# Estimates from a network trained on simulations for known or invented materials (not simulated directly)

| Compound | Symmetry | Case | Functional | Remark | Result |
|---|---|---|---|---|---|
| Zr6PtBi | Pm-3 | - | ML-r²SCAN | - | plasma frequency 2.8 eV |
| Ag2AlGa6Pd2Zr6 | I4/mmm | - | ML-r²SCAN | - | resistivity at 300 K 52 μΩ cm |
| As3Sc5(10-10) surface | P63/mcm | - | ML-r²SCAN | - | work function 3.8 eV |
| palladium(110)/single-layer bismuth oxybromide | - | - | ML-r²SCAN+rVV10 | - | unrelaxed work of separation 0.8 J/m² |
| GeHoO6Ta | P42nm | temperature: 300 | ML-r²SCAN | - | mean lattice thermal conductivity with one isotope of each element at 300 K by the Boltzmann equation in r2SCAN 8 W/(m K) |
| amorphous Te56As32Si12 | - | - | ML-r²SCAN+D3 | a learned potential made the glass | formation energy 0.1 eV/atom |
| C18H19NO2 | R-3m | - | ML-r²SCAN+rVV10 | - | hole mass 9 m_e |
| Hf6CoPt2 | Amm2 | - | ML-r²SCAN | - | predicted band gap 0.0 eV |
| amorphous Al2O3–MgO–K2O (49.6 mol% Al2O3, 40 mol% MgO, 10.4 mol% K2O) | - | - | ML-r²SCAN with HSE06's shift | a learned potential made the glass; this method failed a lab check | predicted Tauc gap 4.9 eV |
| C8H6FKO3(010) surface | P21/c | from the bulk band edges | ML-r²SCAN | - | ionization potential 5.6 eV |
| amorphous As90La10 oxynitride with 15% N | - | - | ML-r²SCAN | a learned potential made the glass | formation energy -1.8 eV/atom |
| amorphous Hf53La47 oxynitride with 15% N | - | - | ML-r²SCAN | a learned potential made the glass | static dielectric constant 23 |